Machine-learning estimates, not calculations

Crystal  Theory  Work of separation (WoS) [J m-2]
cubic ScPt (110) grown on hexagonal Zr₅Al₃C (101̄0)  surrogate r2SCAN+rVV10  3.2